Estimates for ideal, clean interfaces

With ML-predicted r2SCAN+rVV10, we obtain for Pm-3m LiTl(111) on Pm-3m TiTc(110) a W_sep of 2.1 J m⁻².